## Al2O3 covered by crystalline Zr3PtN4
ML-r2SCAN results
remark: a learned potential made the glass
unrelaxed work of separation: 1.8 J/m²

## Hf3Mo on amorphous Al2O3
ML-r2SCAN results
remark: a learned potential made the glass
unrelaxed work of separation: 3.7 J/m²

## crystalline Rh3W on amorphous ZrO2
ML-r2SCAN results
remark: a learned potential made the glass
unrelaxed work of separation: 2.2 J/m²

## Be3Ti on amorphous HfO2 with 4.5 O/nm² between them
ML-r2SCAN results
remark: a learned potential made the glass
unrelaxed work of separation: 3.5 J/m²

## ZrO2 covered by MgSi
ML-r2SCAN results
remark: a learned potential made the glass
unrelaxed work of separation: 2.4 J/m²

## Al2O3 covered by largely disordered HfLu
ML-r2SCAN results
remark: a learned potential made the glass
unrelaxed work of separation: 4.7 J/m²

## Al2O3 covered by Sr3Ni
ML-r2SCAN results
remark: a learned potential made the glass
unrelaxed work of separation: 2.3 J/m²

## Al2O3 covered by crystalline Ta3MoC4
ML-r2SCAN results
remark: a learned potential made the glass
unrelaxed work of separation: 1.3 J/m²

## HfO2 covered by crystalline MoTcC2, with 2 O/nm² at the interface
ML-r2SCAN results
remark: a learned potential made the glass
unrelaxed work of separation: 2.6 J/m²

## HfO2 covered by ZnSr
ML-r2SCAN results
remark: a learned potential made the glass
unrelaxed work of separation: 2.3 J/m²

## Hf3Au on amorphous HfO2
ML-r2SCAN results
remark: a learned potential made the glass
unrelaxed work of separation: 3.6 J/m²

## ZrO2 covered by Pt3Tl
ML-r2SCAN results
remark: a learned potential made the glass
unrelaxed work of separation: 0.8 J/m²